Estimated by a model fitted to DFT

* 4H-SiC (P6$_{3}$mc, No. 186), tantalum–vacancy pair moving on the silicon sublattice, doubly negative: ML-predicted DFT-HSE06 migration barrier 3.6 eV
* polar orthorhombic HfO$_{2}$ (Pca2$_{1}$, No. 29), oxygen interstitial complexed with tungsten replacing hafnium (O$_\text{i}$–W$_\text{Hf}$): ML-predicted DFT-HSE06 E$_{b}$ (W$_\text{Hf}$ (q = +2) + O$_\text{i}$ (q = 0) → (W$_\text{Hf}$-O$_\text{i}$) (q = +2), > 0 is attractive) 0.06 eV
* diamond-cubic Ge, lithium interstitial complexed with substitutional palladium (Li$_\text{i}$–Pd$_\text{Ge}$): ML-estimated DFT-HSE06 E$_{b}$ (E$_{F}$ at the CBM, > 0 is attractive) 0.77 eV
* rutile TiO$_{2}$, oxygen vacancy complexed with zinc replacing titanium (V$_\text{O}$–Zn$_\text{Ti}$): surrogate DFT-HSE06 E$_{b}$ (Zn$_\text{Ti}$ (q = -2) + V$_\text{O}$ (q = +1) → (Zn$_\text{Ti}$-V$_\text{O}$) (q = -1), > 0 is attractive) 0.35 eV
* hexagonal GaN, selenium replacing nitrogen complexed with germanium replacing gallium (Se$_\text{N}$–Ge$_\text{Ga}$): surrogate DFT-HSE06 E$_{b}$ (E$_{F}$ at the CBM, > 0 is attractive) -0.7 eV
* w-AlN, zirconium replacing aluminum complexed with sodium replacing aluminum (Zr$_\text{Al}$–Na$_\text{Al}$): estimated DFT-HSE06 E$_{b}$ (Na$_\text{Al}$ (q = -1) + Zr$_\text{Al}$ (q = +1) → (Na$_\text{Al}$-Zr$_\text{Al}$) (q = 0), > 0 is attractive) 0.81 eV
* bixbyite In2O3 (Ia-3), P on O's site next to interstitial Cr: estimated DFT-HSE06 E$_{b}$ (Fermi level at the host's own trapped hole's level, > 0 is attractive) -3.75 eV
* Si-I, substitutional tin complexed with substitutional silver (Sn$_\text{Si}$–Ag$_\text{Si}$): surrogate DFT-HSE06 (remark: shallow levels aren't counted) (0/−) defect level above the top of the valence band 0.77 eV
* alpha-Al$_{2}$O$_{3}$ (R-3c, No. 167), hydrogen interstitial complexed with arsenic replacing aluminum (H$_\text{i}$–As$_\text{Al}$): surrogate DFT-HSE06 (remark: shallow levels aren't counted) (+/−) defect level above the top of the valence band 5.01 eV
* α-quartz SiO$_{2}$ (P3$_{2}$21, No. 154), oxygen interstitial complexed with yttrium replacing silicon (O$_\text{i}$–Y$_\text{Si}$): surrogate DFT-HSE06 E$_{b}$ (Y$_\text{Si}$ (q = 0) + O$_\text{i}$ (q = 0) → (Y$_\text{Si}$-O$_\text{i}$) (q = 0), > 0 is attractive) 1.9 eV
* MgO (Fm-3m), vacancy of O next to a vacancy of O: ML-predicted DFT-HSE06 E$_{b}$ (V$_\text{O}$ (q = 0) + V$_\text{O}$ (q = 0) → (V$_\text{O}$-V$_\text{O}$) (q = 0), > 0 is attractive) 0.1 eV
* wurtzite ZnO (P6$_{3}$mc, No. 186), boron diffusing interstitially, singly positive: surrogate DFT-HSE06 migration barrier 1.17 eV
* ordered Hf$_{0.5}$Zr$_{0.5}$O$_{2}$ (Pc, No. 7), lithium interstitial complexed with a zirconium vacancy (Li$_\text{i}$–V$_\text{Zr}$), alloy in an ordered configuration: ML-predicted DFT-HSE06 (remark: shallow levels aren't counted) (−/3−) defect level above the top of the valence band 1.7 eV